This document contains no calculations or measurements, only machine-learned estimates of what each named method would give. Some random noise has been added.

In the surrogate r²SCAN description of the CuAl/Si(111) interface with substitutional Sb on the Si site (remark: an idealized interface), the segregation energy (energy change on moving the dopant from inside the semiconductor to its most stable interface site) is about -0.90 eV.
In the surrogate HSE06 description of H on Si's site next to interstitial O in zinc-blende SiGe (F-43m, an ordered alloy), the pairing energy for neutral defects (positive means attraction) is 1.2 eV.
In the case of a layer of Rh(001) on a substrate of AlF3(10-10) with Zr impurities at 5.0e14 cm⁻² sandwiched between them (remark: this method failed a lab check: a work of adhesion's change between two substrates), the work of adhesion (energy per area to part the interface into relaxed surfaces, leaving the impurity where the energy is lower) from surrogate r2SCAN+rVV10 is 1.2 J m-2.
This section concerns an added O atom on top of the layer and one O atom in place of a host Se atom side by side in ML WSe2 (remark: all defects neutral), whose pairwise binding energy in surrogate HSE06 is -0.09 eV.
For the WB (relaxed from COD 9008954)/Si(001) interface with substitutional C (remark: an idealized interface), the interface segregation energy (lowest-energy interface site minus semiconductor bulk site) at the surrogate r²SCAN level of theory is -0.85 eV.
The short answer is that the surrogate HSE06 binding energy for a complex of an extra Ti atom on the monolayer and a single Se atom replacing S at nearest-neighbour separation in ML MoS2 (remark: all defects neutral) is 1.15 eV.
Turning to a S<sub>O</sub>-Cu<sub>i</sub> pair in corundum (Al<sub>2</sub>O<sub>3</sub>), the surrogate HSE06 binding energy (positive if they attract) (between neutral defects) amounts to about 0.3 eV.
Turning to the Sn(100)/corundum-structured Al2O3(0001) stack with 1.2e15 S atoms per square centimetre between the layers (remark: this method failed a lab check: a work of adhesion's change between two substrates), the surrogate r2SCAN+rVV10 relaxed separation work amounts to 0.7 J m-2.
When Fe(110) on Ni2B(101) with a sheet density of 9.4e14 Si atoms per cm² trapped beneath the film (remark: not checked against measurements) is treated with surrogate r²SCAN, the relaxed adhesion energy (work per area to split the interface, minimized over which surface keeps the impurity) is 3.3 J m-2.
Surrogate r2SCAN+rVV10 film-substrate work of separation (including relaxation, with the impurity remaining on the surface where it is more stable) for a film of Ni(001) on TiO2-terminated SrTiO3(001) with 9.2e14 atoms/cm² of F at the interface (remark: this method failed a lab check: a work of adhesion's change between two substrates): 1.12 J m-2.
With exchange and correlation described by surrogate r²SCAN, the work of separation (relaxed separated slabs minus the joined interface, per unit area, with the impurity on its preferred side) for a layer of Nb(110) on a substrate of YF3(010) with a sheet density of 1.3e15 Zr atoms per cm² sandwiched between them (remark: not checked against measurements) is 0.7 J m-2.
The table lists the surrogate r²SCAN segregation energy (energy change on moving the dopant from inside the semiconductor to its most stable interface site) for an extra Ni atom between lattice sites in the interfacial region of Mo3Ge/Si(110) (remark: an idealized interface) as -1.7 eV.
Surrogate HSE06 binding energy of the added interstitial for the Se2V cluster in diamond cubic Si (Fd-3m) after capturing a single Ag interstitial (remark: all defects neutral): 3.33 eV.
